Properties predicted by machine learning for real and hypothetical materials

| Crystal | Symmetry | System | Functional | Remark | Result |
|---|---|---|---|---|---|
| amorphous Al49B31Cu20 | - | - | ML-r²SCAN | a learned potential made the glass | formation energy 0.00 eV/atom |
| Sc2TiAuO | P4/mmm | (212) surface | ML-RPBE | - | adsorption energy of CO by RPBE -2.55 eV |